Surrogate-model predictions

Within ML-predicted HSE06, the indium–nickel complex (In_{Si}–Ni_{i}) in 4H-carborundum is found to have a binding energy E_b for neutral pair from neutral constituents (energy released on pairing) of 1.58 eV.

Within surrogate HSE06, the phosphorus–silicon complex (P_{O}–Si_{Hf}) in baddeleyite-type hafnium(IV) oxide (remark: shallow levels aren't counted) is found to have a (−/3−) level relative to the valence band maximum of 5.56 eV.